Estimates for ideal, clean interfaces

surrogate r2SCAN+rVV10 predicts that an orthorhombic Ru<sub>2</sub>Si(010)/orthorhombic Ba<sub>2</sub>ZnSb<sub>2</sub>(011) junction (remark: this method failed a lab check: work of separation) has a separation work of 1.9 J/m^2.

surrogate r2SCAN+rVV10 gives the Be(0001)–TaN(110) (rock salt structure) interface (remark: this method has passed no lab check, and failed one on pairs that react) an ideal work of separation (W<sub>sep</sub>) of 3.25 J/m^2.

surrogate r2SCAN+rVV10 predicts that the Ni(111)–LaAlO<sub>3</sub>(11−20) (rhombohedral perovskite type) interface (remark: this method failed a lab check: a work of adhesion's change between two substrates) has an ideal work of separation (W<sub>sep</sub>) of 1.45 J/m^2.

surrogate r2SCAN+rVV10 gives C2/m NbAs2(10-1) on I4/mcm Ir3Si(101) a separation work of 2.7 J/m^2.

surrogate r2SCAN+rVV10 predicts that a rhombohedral Ba<sub>3</sub>Nb<sub>2</sub>O<sub>8</sub>(0001)/rhombohedral Bi<sub>2</sub>Se<sub>3</sub>(0001) junction has a separation work of 0.26 J/m^2.

surrogate r2SCAN+rVV10 gives I4/m Ta4N5(100) on P-4m2 InGaSb2(001) [zincblende (100)] (remark: this method failed a lab check: work of separation) a separation work of 1.6 J/m^2.

surrogate r2SCAN+rVV10 gives P6/mmm ScB2(0001) on Pm-3m ScPd3(111) a separation work of 4.53 J/m^2.

surrogate r2SCAN+rVV10 predicts that an orthorhombic Mg<sub>2</sub>SiO<sub>4</sub>(100)/orthorhombic Sr<sub>3</sub>P<sub>4</sub>(010) junction has a separation work of 0.94 J/m^2.

surrogate r2SCAN+rVV10 predicts that a monoclinic Ta<sub>2</sub>Te<sub>3</sub>(20-1)/D0a Cu<sub>3</sub>Al(100) junction has a separation work of 0.82 J/m^2.

surrogate r2SCAN+rVV10 predicts that a cubic V<sub>3</sub>Ge(100)/cubic Rb<sub>2</sub>S(111) junction (remark: this method failed a lab check: work of separation) has a separation work of 0.88 J/m^2.

surrogate r2SCAN+rVV10 predicts that a C11b TaNi<sub>2</sub>(001)/β-BeO<sub>2</sub>H<sub>2</sub>(001) junction (remark: this method failed a lab check: work of separation) has a separation work of 0.91 J/m^2.

surrogate r2SCAN+rVV10 gives R-3m RbLuSe2(10-14) on Fd-3m C(111) a separation work of 1.11 J/m^2.

surrogate r2SCAN+rVV10 predicts that a cubic SrSe(100)/cubic CaS(100) junction has a separation work of 0.4 J/m^2.

surrogate r2SCAN+rVV10 predicts that the Tl(0001)–LiCl(001) (rock salt type) interface (remark: this method failed a lab check: a work of adhesion's change between two substrates) has an ideal work of separation (W<sub>sep</sub>) of 0.31 J/m^2.

surrogate r2SCAN+rVV10 predicts that an α-Li<sub>2</sub>O(111)/monoclinic Nb<sub>2</sub>O<sub>5</sub>(100) junction has a separation work of 0.97 J/m^2.

surrogate r2SCAN+rVV10 predicts that a Cu3Au-type VIr<sub>3</sub>(111)/rhombohedral In<sub>6</sub>WO<sub>12</sub>(0001) junction (remark: this method failed a lab check: work of separation) has a separation work of 1.73 J/m^2.

surrogate r2SCAN+rVV10 predicts that Fm-3m Co2MnSi(110) on Fm-3m NbN(100) has a separation work of 2.65 J/m^2.

surrogate r2SCAN+rVV10 predicts that Fm-3m LaMg3(110) on Pnma ThSe2(100) (remark: this method failed a lab check: work of separation) has a separation work of 1.2 J/m^2.

surrogate r2SCAN+rVV10 predicts that a cubic LaNi<sub>2</sub>(100)/cubic Laves phase MgCu<sub>2</sub>(110) junction has a separation work of 2.91 J/m^2.

surrogate r2SCAN+rVV10 gives I41md NbP(103) on I-42d AgAlS2(101) (remark: this method failed a lab check: work of separation) a separation work of 0.95 J/m^2.

surrogate r2SCAN+rVV10 gives a cubic Nb<sub>3</sub>Sn(100)/TiSi<sub>2</sub>(010) (Cmcm) junction a separation work of 3.43 J/m^2.

surrogate r2SCAN+rVV10 gives a cubic BaSnO<sub>3</sub>(110)/cubic CsCl(110) junction a separation work of 0.78 J/m^2.

surrogate r2SCAN+rVV10 gives a face-centered cubic Au(110)/rhombohedral Ba<sub>3</sub>Nb<sub>2</sub>O<sub>8</sub>(01-12) junction (remark: this method failed a lab check: work of separation) a separation work of 0.66 J/m^2.

surrogate r2SCAN+rVV10 predicts that a hexagonal MoN(10-10)/tetragonal W<sub>2</sub>B(001) junction has a separation work of 5.48 J/m^2.

surrogate r2SCAN+rVV10 predicts that P4/nmm ZrS(001) on F-43m CdSe(110) (remark: this method failed a lab check: work of separation) has a separation work of 0.48 J/m^2.

surrogate r2SCAN+rVV10 gives a β-Co(111)/cubic CsAu(110) junction (remark: this method failed a lab check: work of separation) a separation work of 1.23 J/m^2.

surrogate r2SCAN+rVV10 gives P42/mnm TaO2(100) on Pbcn V2C(010) a separation work of 3.37 J/m^2.

surrogate r2SCAN+rVV10 gives a hexagonal Pt<sub>2</sub>Ge(11-21)/tetragonal Ta<sub>5</sub>Si<sub>3</sub>(110) junction a separation work of 4.44 J/m^2.

surrogate r2SCAN+rVV10 predicts that Ni(111) on ZnF2(100) (rutile structure) (remark: this method has passed no lab check, and failed one on pairs that react) has an ideal work of separation (W<sub>sep</sub>) of 0.68 J/m^2.

surrogate r2SCAN+rVV10 predicts that a monoclinic TiO(201)/tetragonal AgAuF<sub>4</sub>(110) junction (remark: this method failed a lab check: work of separation) has a separation work of 4.33 J/m^2.

surrogate r2SCAN+rVV10 predicts that a cubic TmAu(110)/CsCl-type TiTc(110) junction has a separation work of 3.21 J/m^2.

surrogate r2SCAN+rVV10 predicts that a face-centered cubic Pb(110)/tetragonal BiOI(001) junction (remark: this method failed a lab check: work of separation) has a separation work of 0.34 J/m^2.